Estimated by a model fitted to DFT

formula  method  remark  W_sep [J/m2]
rhombohedral molybdenum disulfide (0001) grown on aluminum antimonide (111)B  surrogate r2SCAN+rVV10  -  0.3
TiAlN₂(001) [rock salt (100)] grown on chromium monoboride (010)  surrogate r2SCAN+rVV10  -  6.4
silver tetrafluoroaurate (112) grown on silver thioarsenate (010)  surrogate r2SCAN+rVV10  -  0.7
Fd-3m LiGa(111) on Fd-3m Si(100)  surrogate r2SCAN+rVV10  this method failed a lab check: work of separation  1.7